Estimated by a model fitted to DFT

Pbcn W2C(101) on Fm-3m ThO2(111) / ML-estimated r2SCAN+rVV10 (remark: this method failed a lab check: work of separation) / separation work: 2 J m⁻²
P63/mcm Hf5Si3(0001) on Fm-3m Ca(100) / ML-estimated r2SCAN+rVV10 / separation work: 2 J m⁻²
Fm-3m CoSi2(111) on C2/m Pt3Si(11-1) / ML-estimated r2SCAN+rVV10 / separation work: 3.3 J m⁻²
Mo (100)/LaSb (100) stack / ML-estimated r2SCAN+rVV10 / separation work: 3 J m⁻²
TiRe (110)/Ca2AsI (10-14) stack / ML-estimated r2SCAN+rVV10 (remark: this method failed a lab check: work of separation) / separation work: 1.9 J m⁻²
Fm-3m NiSi2(110) on I41/amd TiO2(101) / ML-estimated r2SCAN+rVV10 (remark: this method failed a lab check: work of separation) / separation work: 0.7 J m⁻²
MoSi2 (110)/ScAs (100) stack / ML-estimated r2SCAN+rVV10 / separation work: 2.1 J m⁻²
P4/mmm CoPt(001) on I4/mmm MoSi2(101) / ML-estimated r2SCAN+rVV10 / separation work: 4.5 J m⁻²
FeCo (110)/W5Si3 (110) stack / ML-estimated r2SCAN+rVV10 / separation work: 4.5 J m⁻²
rock salt-type KBr (001)–Sr (111) interface / ML-estimated r2SCAN+rVV10 (remark: this method failed a lab check: a work of adhesion's change between two substrates) / ideal work of separation (W_sep): 0.2 J m⁻²
PdGe (111)/LiPb (11-20) stack / ML-estimated r2SCAN+rVV10 / separation work: 1.6 J m⁻²
WSi2 (101)/WB2 (0001) stack / ML-estimated r2SCAN+rVV10 / separation work: 4.8 J m⁻²
I4/mcm Cr5B3(101) on Fm-3m Pd(100) / ML-estimated r2SCAN+rVV10 / separation work: 4.9 J m⁻²
Ti2AlN (10-10)/MoP2 (010) stack / ML-estimated r2SCAN+rVV10 / separation work: 1.8 J m⁻²
P-31c Ti3O(0001) on Fd-3m LaNi2(111) / ML-estimated r2SCAN+rVV10 / separation work: 3.1 J m⁻²
YGa2 (0001)/As2Te3 (001) stack / ML-estimated r2SCAN+rVV10 (remark: this method failed a lab check: work of separation) / separation work: 2.6 J m⁻²
FeRh (110)/Be2C (111) stack / ML-estimated r2SCAN+rVV10 (remark: this method failed a lab check: work of separation) / separation work: 2.1 J m⁻²
TiW (100) [bcc (100)]/ThSe (100) stack / ML-estimated r2SCAN+rVV10 / separation work: 2 J m⁻²
P42/mnm MoO2(100) on Pm-3m NbIr3(111) / ML-estimated r2SCAN+rVV10 / separation work: 2.7 J m⁻²
Ti-terminated 211 MAX-type Ti2SC (0001)–Au (001) interface / ML-estimated r2SCAN+rVV10 (remark: this method has passed no lab check, and failed one on pairs that react) / ideal work of separation (W_sep): 4.4 J m⁻²
MoP (0001)/MnGa (001) stack / ML-estimated r2SCAN+rVV10 / separation work: 4.5 J m⁻²
LaCd (110)/ZnSnF6 (01-12) stack / ML-estimated r2SCAN+rVV10 (remark: this method failed a lab check: work of separation) / separation work: 3.6 J m⁻²
Al(001) on AlN(11−20) (wurtzite structure) / ML-estimated r2SCAN+rVV10 (remark: this method failed its lab check) / ideal work of separation (W_sep): 2 J m⁻²
GaAs (110)/ScAuSn (110) stack / ML-estimated r2SCAN+rVV10 / separation work: 1.4 J m⁻²